Surrogate-model predictions

With ML-predicted HSE06, we obtain for the C–Si complex (C_N–Si_N) in cubic boron nitride (BN) (space group F-43m) a binding energy (positive if they attract) (C_N(0) + Si_N(+1) → C_N–Si_N(+1)) of 1.66 eV. Calculations on the B–P complex (B_Ge–P_Si) in zinc-blende SiGe (ordered alloy phase) with ML-predicted HSE06 yield a binding energy (positive if they attract) (Fermi level at the valence band's top) of 0.23 eV. With ML-predicted HSE06, we obtain for the Ca–Ta complex (Ca_In–Ta_In) in c-indium(III) oxide a binding energy (positive if they attract) (Fermi level at the conduction band's bottom) of 0.99 eV. With surrogate HSE06, we obtain for the Be–C complex (Be_Al–Cᵢ) in α-aluminum oxide (space group R-3c) a binding energy (positive if they attract) (Be_Al(-1) + C_i(0) → Be_Al–C_i(-1)) of 0.83 eV. Calculations on S on C's site next to interstitial Li in 4H-SiC (space group P63mc) with ML-HSE06 yield a binding energy (positive if they attract) (between neutral defects) of 1.13 eV. Calculations on the Bi–Sr complex (Bi_Si–Sr_Si) in silicon-I with ML-estimated HSE06 yield a binding energy (positive if they attract) (Fermi level at mid-gap) of 0.74 eV. With ML-predicted HSE06, we obtain for the F–Si complex (F_O–Si_Cu) in cubic copper(I) oxide (Cu₂O) (space group Pn-3m) a binding energy (positive if they attract) (F_O(+1) + Si_Cu(+1) → F_O–Si_Cu(+2)) of -0.6 eV. Calculations on As on C's site next to Sb on C's site in C (space group Fd-3m) with ML-HSE06 yield a binding energy (positive if they attract) (between neutral defects) of -0.34 eV. Calculations on the S–Cl complex (S_N–Clᵢ) in wurtzite gallium nitride (space group P6₃mc) with ML-HSE06 yield a binding energy (positive if they attract) (S_N(+1) + Cl_i(0) → S_N–Cl_i(+1)) of -0.02 eV. With ML-HSE06, we obtain for the La–Y complex (La_Sn–Y_Sn) in rutile tin dioxide a binding energy (positive if they attract) (between neutral defects) of 0.76 eV. Calculations on the C–N complex (C_N–Nᵢ) in 2H-aluminum nitride with ML-estimated HSE06 yield a binding energy (positive if they attract) (Fermi level at the valence band's top) of 2.25 eV. Calculations on the La–W complex (La_Zr–W_Zr) in monoclinic zirconium dioxide (space group P2₁/c) with ML-estimated HSE06 yield a binding energy (positive if they attract) (La_Zr(-1) + W_Zr(+1) → La_Zr–W_Zr(0)) of 0.42 eV. Calculations on the Al–Zn complex (Al_Hf–Zn_Hf) in tetragonal hafnium silicate (HfSiO₄) (space group I4₁/amd) with ML-HSE06 yield a binding energy (positive if they attract) (Al_Hf(-1) + Zn_Hf(0) → Al_Hf–Zn_Hf(-1)) of 0.77 eV. Calculations on Hf on In's site next to a vacancy of P in zinc-blende InP (space group F-43m) with ML-predicted HSE06 yield a binding energy (positive if they attract) (Hf_In(+1) + v_P(+1) → Hf_In–v_P(+2)) of -0.26 eV. Calculations on the Al–Na complex (Al_Hf–Naᵢ) in m-hafnia with surrogate HSE06 yield a binding energy (positive if they attract) (Al_Hf(0) + Na_i(+1) → Al_Hf–Na_i(+1)) of 0.84 eV. Calculations on the Br–La complex (Br_O–La_Zn) in wurtzite zinc oxide (space group P6₃mc) with ML-estimated HSE06 yield a binding energy (positive if they attract) (between neutral defects) of -0.55 eV. Calculations on the B–Ba complex (B_Ga–Ba_Ga) in zinc-blende gallium arsenide (space group F-43m) with surrogate HSE06 yield a binding energy (positive if they attract) (Fermi level at the conduction band's bottom) of 0.42 eV. Calculations on the Al–Cl complex (Al_Cd–Clᵢ) in zinc-blende cadmium telluride (space group F-43m) with ML-predicted HSE06 yield a binding energy (positive if they attract) (Al_Cd(+1) + Cl_i(+1) → Al_Cd–Cl_i(+2)) of -0.07 eV. With ML-HSE06, we obtain for the B–Fe complex (B_Ga–Feᵢ) in beta-gallium(III) oxide (space group C2/m) a binding energy (positive if they attract) (B_Ga(0) + Fe_i(0) → B_Ga–Fe_i(0)) of 0.57 eV. With ML-estimated HSE06, we obtain for Br on O's site next to interstitial Cu in HfZrO4 (space group Pc) (an ordered alloy) a binding energy (positive if they attract) (Br_O(+1) + Cu_i(+1) → Br_O–Cu_i(+2)) of 0.19 eV. With ML-HSE06, we obtain for the F–Na complex (F_O–Naᵢ) in bromellite (beryllium oxide) a binding energy (positive if they attract) (F_O(-1) + Na_i(+1) → F_O–Na_i(0)) of 1.86 eV. With surrogate HSE06, we obtain for the C–Na complex (C_N–Naᵢ) in beta-silicon nitride a binding energy (positive if they attract) (C_N(-1) + Na_i(+1) → C_N–Na_i(0)) of 0.96 eV. With surrogate HSE06, we obtain for interstitial Be next to interstitial N in diamond-cubic Ge (space group Fd-3m) a binding energy (positive if they attract) (Be_i(0) + N_i(-1) → Be_i–N_i(-1)) of 1.5 eV. With ML-estimated HSE06, we obtain for the Cl–Be complex (Cl_S–Beᵢ) in molybdenite (molybdenum disulphide) (space group P6₃/mmc) a binding energy (positive if they attract) (Cl_S(0) + Be_i(0) → Cl_S–Be_i(0)) of 0.43 eV. Calculations on the Al–Li complex (Al_W–Li_W) in 2H-tungsten disulfide (space group P6₃/mmc) with surrogate HSE06 yield a binding energy (positive if they attract) (Fermi level at mid-gap) of 0.22 eV. With ML-predicted HSE06, we obtain for the Al–vacancy complex (Al_Zn–Vac_Se) in zinc-blende ZnSe (space group F-43m) a binding energy (positive if they attract) (Al_Zn(+1) + v_Se(+2) → Al_Zn–v_Se(+3)) of -0.83 eV. With ML-predicted HSE06, we obtain for the C–vacancy complex (C_O–Vac_Si) in α-quartz silica a binding energy (positive if they attract) (between neutral defects) of 6.77 eV. With ML-predicted HSE06, we obtain for Si on Zn's site next to Y on Zn's site in InGaZnO4 (space group P2/m) (an ordered alloy) a binding energy (positive if they attract) (Fermi level at mid-gap) of -0.47 eV. With ML-HSE06, we obtain for the Hf–Mn complex (Hf_Mg–Mn_Mg) in rock-salt magnesium oxide a binding energy (positive if they attract) (Hf_Mg(0) + Mn_Mg(0) → Hf_Mg–Mn_Mg(0)) of 0.98 eV. Calculations on the Se–Si complex (Se_O–Si_La) in A-type lanthana with ML-predicted HSE06 yield a binding energy (positive if they attract) (Fermi level at mid-gap) of 1.14 eV. Calculations on the As–Ti complex (As_Zn–Ti_Zn) in zinc-blende ZnTe with surrogate HSE06 yield a binding energy (positive if they attract) (As_Zn(+1) + Ti_Zn(+2) → As_Zn–Ti_Zn(+3)) of -0.46 eV.